Surrogate-model predictions

[estimated r2SCAN+rVV10] rhombohedral NiS (02-21) with a L12 ScRh3 (110) overlayer: work per unit area to separate the interface into two free surfaces = 3.09 J/m^2
[estimated r2SCAN+rVV10] rhombohedral RbSmSe2 (10-14) with an AlB2-type ThNi2 (10-10) overlayer (remark: this method failed a lab check: work of separation): work per unit area to separate the interface into two free surfaces = 1.49 J/m^2
[estimated r2SCAN+rVV10] tetragonal TiAl (001) with a hexagonal Mg (10-11) overlayer: work per unit area to separate the interface into two free surfaces = 2.67 J/m^2
[estimated r2SCAN+rVV10] trigonal CaMg2Bi2 (0001) with a trigonal AlPO4 (0001) overlayer: work per unit area to separate the interface into two free surfaces = 1.63 J/m^2
[estimated r2SCAN+rVV10] tetragonal Ba3In2O6 (001) with an orthorhombic KAuO2 (010) overlayer: work per unit area to separate the interface into two free surfaces = 0.3 J/m^2
[estimated r2SCAN+rVV10] Fddd TiSi2(001) on Pm-3m ScPt3(111): work per unit area to separate the interface into two free surfaces = 4.27 J/m^2
[estimated r2SCAN+rVV10] fluorite-type CaF2 (110)/Pt (001) interface (remark: this method failed a lab check: a work of adhesion's change between two substrates): reversible work per unit area to separate the interface into two free surfaces = 0.59 J/m^2
[estimated r2SCAN+rVV10] trigonal CaMg2Sb2 (10-11) with a cubic TiN (100) overlayer (remark: this method failed a lab check: work of separation): work per unit area to separate the interface into two free surfaces = 0.69 J/m^2
[estimated r2SCAN+rVV10] I41/amd WB(112) on P4/nmm BiOBr(001) (remark: this method failed a lab check: work of separation): work per unit area to separate the interface into two free surfaces = 0.52 J/m^2
[estimated r2SCAN+rVV10] ZrO2 (111) (baddeleyite type)/Y (0001) interface (remark: this method failed a lab check: a work of adhesion's change between two substrates): reversible work per unit area to separate the interface into two free surfaces = 1.93 J/m^2
[estimated r2SCAN+rVV10] pyrite-type PdAs2 (110) with a cubic CoSi (110) overlayer: work per unit area to separate the interface into two free surfaces = 2.3 J/m^2
[estimated r2SCAN+rVV10] fcc Pt (110) with an orthorhombic NiGe (101) overlayer: work per unit area to separate the interface into two free surfaces = 4.05 J/m^2